| Crystal | Symmetry | Theory | Refractive index at long wavelengths |
|---|---|---|---|
| AlYSe₃ | Pnma, #62 | ML-r²SCAN shifted to the HSE06 gap | 2.74 |